# Values estimated by a neural network for real and hypothetical materials (not simulated directly)

Task: estimate the ML-r2SCAN result for Eu₂PdAu₃In₄ in #115.
Answer: ε_1 at 633 nm -11.2

Task: estimate the ML-r2SCAN result for La₂In₄Co₃N₃ in #191.
Answer: ε_1 at 633 nm 4.1